Estimated by a model fitted to DFT

NiMnSb(111) (F$\bar{4}$3m)/Y$_5$Ge$_3$(0001) (P6$_3$/mcm)
functional: ML-r2SCAN+rVV10
interfacial work of separation: 2.44 J/m^2

R-3m RbErS2(10-14) on R-3m KLuS2(10-14)
functional: ML-r2SCAN+rVV10
interfacial work of separation: 1.1 J/m^2

NdGaO$_3$(001) (Pnma)/GdScO$_3$(100) (Pnma)
functional: ML-r2SCAN+rVV10
interfacial work of separation: 3.15 J/m^2

Ge(100) (Fd$\bar{3}$m)/MgSb$_2$O$_6$(100) (P4$_2$/mnm)
functional: ML-r2SCAN+rVV10
interfacial work of separation: 1.64 J/m^2